Estimates for ideal, clean interfaces

I4/mcm Ta2Si(112) on P42/mnm TaO2(100)
functional: surrogate r2SCAN+rVV10
interface separation energy: 3.07 J m⁻²

F-43m BP(110) on C2/m As2Te3(001)
functional: surrogate r2SCAN+rVV10
interface separation energy: 0.66 J m⁻²

LaGa$_2$(0001) [P6/mmm]/Bi$_2$GeTe$_4$(0001) [R-3m]
functional: surrogate r2SCAN+rVV10
remark: this method failed a lab check: work of separation
interface separation energy: 2.01 J m⁻²

BiOCl(001) [P4/nmm]/AlInN$_2$(010) [Pmc2$_1$] [wurtzite (10-10)]
functional: surrogate r2SCAN+rVV10
interface separation energy: 0.43 J m⁻²

Pm-3m CsPbF3(100) on Pnnm OsSb2(101)
functional: surrogate r2SCAN+rVV10
interface separation energy: 0.75 J m⁻²

Nb$_2$O$_5$(110)/Ca(111) interface
functional: surrogate r2SCAN+rVV10
remark: this method failed a lab check: a work of adhesion's change between two substrates
work of interfacial separation per unit area: 2.97 J m⁻²

RhTe(10-10) [P6$_3$/mmc]/ZnS(10-10) [P6$_3$mc]
functional: surrogate r2SCAN+rVV10
remark: this method failed a lab check: work of separation
interface separation energy: 0.39 J m⁻²

LiZn(100) [Fd-3m]/Mg(0001) [P6$_3$/mmc]
functional: surrogate r2SCAN+rVV10
interface separation energy: 1.39 J m⁻²

MoC(10−10)/Ce(001) interface
functional: surrogate r2SCAN+rVV10
remark: this method has passed no lab check, and failed one on pairs that react
work of interfacial separation per unit area: 4.19 J m⁻²

Al(111) [Fm-3m]/PtSi(101) [Pnma]
functional: surrogate r2SCAN+rVV10
interface separation energy: 2.57 J m⁻²

MgPd(110) [Pm-3m]/Ti$_2$GaN(10-10) [P6$_3$/mmc]
functional: surrogate r2SCAN+rVV10
interface separation energy: 1.75 J m⁻²

TmTl(100) [Pm-3m]/Ta$_2$N(0001) [P-31m]
functional: surrogate r2SCAN+rVV10
interface separation energy: 3.74 J m⁻²

I41/amd WB(001) on Fm-3m LaH2(110)
functional: surrogate r2SCAN+rVV10
interface separation energy: 1.91 J m⁻²

Cu(100) [Fm-3m]/Ta$_2$C(01-11) [P-3m1]
functional: surrogate r2SCAN+rVV10
interface separation energy: 3.46 J m⁻²

Ho(0001) [P6$_3$/mmc]/Ti$_2$GaC(0001) [P6$_3$/mmc]
functional: surrogate r2SCAN+rVV10
interface separation energy: 3.27 J m⁻²

LuPd(110) [Pm-3m]/ErMg(111) [Pm-3m]
functional: surrogate r2SCAN+rVV10
interface separation energy: 2.34 J m⁻²

PdCu$_3$(100) [Pm-3m]/TiTc(110) [Pm-3m]
functional: surrogate r2SCAN+rVV10
interface separation energy: 3.89 J m⁻²

HfIr$_3$(111) [Pm-3m]/Al(100) [Fm-3m]
functional: surrogate r2SCAN+rVV10
interface separation energy: 4.65 J m⁻²

SrZnO$_2$(001) [Pnma]/HfSiO$_4$(100) [I4$_1$/amd]
functional: surrogate r2SCAN+rVV10
interface separation energy: 2.38 J m⁻²

NbPd$_3$(101) [I4/mmm]/Ti$_5$Al$_2$C$_3$(0001) [R-3m]
functional: surrogate r2SCAN+rVV10
interface separation energy: 4.26 J m⁻²

CuAu$_3$(110) [Pm-3m]/BiScO$_3$(010) [Cc]
functional: surrogate r2SCAN+rVV10
remark: this method failed a lab check: work of separation
interface separation energy: 1.24 J m⁻²

P4/nmm TaMoN(001) on P212121 KAs(001)
functional: surrogate r2SCAN+rVV10
remark: this method failed a lab check: work of separation
interface separation energy: 0.46 J m⁻²

SrMg$_2$As$_2$(0001) [P-3m1]/InAs(111)A [F-43m]
functional: surrogate r2SCAN+rVV10
interface separation energy: 0.91 J m⁻²

Pm-3m SrTl(110) on F-43m GaP(110)
functional: surrogate r2SCAN+rVV10
remark: this method failed a lab check: work of separation
interface separation energy: 1.4 J m⁻²

TbZn(110) [Pm-3m]/Mo$_3$Te$_4$(01-12) [R-3]
functional: surrogate r2SCAN+rVV10
interface separation energy: 1.86 J m⁻²

Co$_2$B(101) [I4/mcm]/Cr$_2$AlC(0001) [P6$_3$/mmc]
functional: surrogate r2SCAN+rVV10
interface separation energy: 5.49 J m⁻²

ZrB$_2$(10-11) [P6/mmm]/Sr$_3$BiN(110) [Pm-3m]
functional: surrogate r2SCAN+rVV10
remark: this method failed a lab check: work of separation
interface separation energy: 1.04 J m⁻²

CaO$_2$(001) [I4/mmm]/Ar(100) [Fm-3m]
functional: surrogate r2SCAN+rVV10
interface separation energy: 0.1 J m⁻²

Pnnm FeAs2(010) on Cmce P(010)
functional: surrogate r2SCAN+rVV10
interface separation energy: 0.33 J m⁻²

TaB(111)/K(110) interface
functional: surrogate r2SCAN+rVV10
remark: this method has passed no lab check, and failed one on pairs that react
work of interfacial separation per unit area: 1.06 J m⁻²

In(001) [I4/mmm]/ZrTe$_3$(10-1) [P2$_1$/m]
functional: surrogate r2SCAN+rVV10
interface separation energy: 0.73 J m⁻²

Cr(111) [Im-3m]/WS$_2$(0001) [P6$_3$/mmc]
functional: surrogate r2SCAN+rVV10
remark: this method failed a lab check: work of separation
interface separation energy: 1.12 J m⁻²